Learned estimates of DFT results

When tetragonal La₂Pd₂O₅(100) with an α-Ge₃N₄(10-10) overlayer is calculated with ML-r²SCAN+rVV10 with HSE06 band edges, the valence offset (film less substrate) is 0.4 eV.

When Pnma YCrO3(001) on Fm-3m CdF2(110) is calculated with ML-r²SCAN+rVV10 with HSE06 band edges, the valence offset (film less substrate) is 3.7 eV.

When tetragonal Ba₄Sb₂O(001) with a zircon-type HfSiO₄(101) overlayer is calculated with ML-r²SCAN+rVV10 with HSE06 band edges, the valence offset (film less substrate) is -4.5 eV.

We ran ML-r²SCAN+rVV10 with HSE06 band edges on orthorhombic InPO₄(010) with a monoclinic ScTaO₄(110) overlayer and found that its valence offset (film less substrate) is 0.5 eV.

When trigonal PtS₂(0001) with a cubic ZnSe(100) overlayer is calculated with ML-r²SCAN+rVV10 with HSE06 band edges, the valence offset (film less substrate) is 0.6 eV.

We ran ML-r²SCAN+rVV10 with HSE06 band edges on trigonal TiS₂(0001) with a β-SiB₃(110) overlayer and found that its valence offset (film less substrate) is -0.6 eV.

When rhombohedral Ga₂O₃(01-12) with an α-B₆O(0001) overlayer is calculated with ML-r²SCAN+rVV10 with HSE06 band edges, the valence offset (film less substrate) is 2.2 eV.

When orthorhombic SrN₆(001) with a tetragonal CuInSe₂(110) overlayer is calculated with ML-r²SCAN+rVV10 with HSE06 band edges, the valence offset (film less substrate) is 2.4 eV.